Estimates for ideal, clean interfaces

surrogate r2SCAN+rVV10 predicts that Mg2PN3(100) covered by In(110) (remark: this method failed a lab check: work of separation) has a work of separation of 0.72 J/m2. surrogate r2SCAN+rVV10 gives VTc(110) covered by TiTe2(0001) a work of separation of 1.76 J/m2.